{"compound": "Ni3Pt2B2", "space_group": "No. 15", "method": "ML-HSE06", "predicted VBM–CBM gap [eV]": 0.00}
{"compound": "VB2/Ge(110)", "method": "ML-r2SCAN with HSE06 band edges", "remark": "this method failed a lab check", "Schottky barrier height for electrons [eV]": 0.51}
{"compound": "Zr2Co2In", "space_group": "No. 127", "method": "ML-r2SCAN", "orientation-averaged linear expansion coefficient α(300 K) [ppm/°C]": 9.7}
{"compound": "film of Be3Mo on a-ZrO2", "method": "ML-r2SCAN", "remark": "a learned potential made the glass; this method failed a lab check", "effective workfunction Φ_eff [eV]": 3.83}
{"compound": "Mg5TiO6", "space_group": "No. 164", "method": "ML-HSE06", "electronic dielectric constant": 3.63}
{"compound": "Ru(10-10)/monolayer arsenene", "method": "ML-r2SCAN+rVV10 with HSE06 band edges", "remark": "this method failed a lab check", "Schottky barrier height for electrons [eV]": 0.96}
{"compound": "Ca4Sn3Ru4PbO20", "space_group": "P-1", "system": "Pb vacancy", "method": "ML-r2SCAN with HSE06 band edges", "remark": "further charges may be stable", "trap level E_t − E_v (0/−) [eV]": 0.56}
{"compound": "C2/m Sc2Si2O7(110) on Pn-3m Cu2O(110)", "method": "ML-r2SCAN+rVV10 with HSE06 band edges", "valence-band edge of the film above that of the substrate [eV]": -3.35}
{"compound": "SrNpO3", "space_group": "No. 74", "system": "fluorine atom occupying an oxygen lattice site, at the chemical potential limit most favorable to the defect", "method": "ML-r2SCAN with HSE06 band edges", "remark": "further charges may be stable", "defect formation enthalpy with the Fermi energy at midgap [eV]": 0.10}
{"compound": "Cu3Au(111)/monolayer BiOI", "method": "ML-r2SCAN+rVV10 with HSE06 band edges", "remark": "this method failed a lab check", "Schottky barrier height for electrons [eV]": -0.45}
{"compound": "Ir(100)/monolayer PbI2", "method": "ML-r2SCAN+rVV10 with HSE06 band edges", "remark": "this method failed a lab check", "Schottky barrier height for electrons [eV]": 1.03}
{"compound": "K2Ta3Cl9", "space_group": "No. 12", "system": "at 300 kelvin", "method": "ML-r2SCAN+rVV10", "lattice thermal conductivity κ_l in the absence of isotopic disorder [W m⁻¹ K⁻¹]": 0.79}
{"compound": "Tm3V4CrPb4S11O6", "space_group": "No. 5", "method": "ML-HSE06, on the structure from r2SCAN", "electronic dielectric constant": 7.26}
{"compound": "TiNb2 (20-3)", "space_group": "No. 11", "method": "ML-RPBE", "RPBE adsorption energy of N [eV]": -2.59}
{"compound": "InP/In0.125Al0.6875Ga0.1875As0.4375Sb0.5625 interface on GaAs(001)", "method": "ML-HSE06+SOC", "remark": "this method failed a lab check", "conduction-band edge of the second layer above that of the first layer [eV]": 0.32}
{"compound": "LaPd2Ga2", "space_group": "No. 11", "method": "ML-r2SCAN", "electrical resistivity at 300 K [μΩ-cm]": 64}
{"compound": "NaZn2Cu3Si2Cl8 (100)", "space_group": "No. 1", "system": "from the bulk band edges", "method": "ML-r2SCAN+rVV10", "VBM depth below vacuum [eV]": 5.39}
{"compound": "amorphous Al37Y36Si27 oxide", "method": "ML-r2SCAN", "remark": "a learned potential made the glass", "energy of formation per atom [eV per atom]": -3.34}
{"compound": "SrWO4(001) (I41/a) with an AlGaN2(110) (Pmc21) [wurtzite (10-10)] overlayer", "method": "ML-r2SCAN+rVV10", "remark": "this method failed a lab check", "work of separation [J m⁻²]": 1.58}
{"compound": "SiS2 (101)", "space_group": "No. 142", "method": "ML-r2SCAN", "VBM depth below vacuum [eV]": 6.21}
{"compound": "Ga19InAs20", "space_group": "No. 160", "method": "ML-r2SCANh", "enthalpy of formation [eV per atom]": -0.47}
{"compound": "Ni2MnTa2O8", "space_group": "No. 166", "system": "nickel vacancy migration, ion charge: 2, path: the easiest", "method": "ML-HSE06 on a learned potential's paths", "diffusion barrier [eV]": 1.32}
{"compound": "Lu2In5Ga3As10", "space_group": "No. 1", "system": "magnesium atom occupying an indium lattice site", "method": "ML-r2SCAN+rVV10 with HSE06 band edges", "remark": "further charges may be stable", "trap level E_t − E_v (0/−) [eV]": 0.01}
{"compound": "Tl4La3YS8 (10-17)", "space_group": "No. 166", "system": "from the bulk band edges", "method": "ML-r2SCAN+rVV10", "VBM depth below vacuum [eV]": 4.64}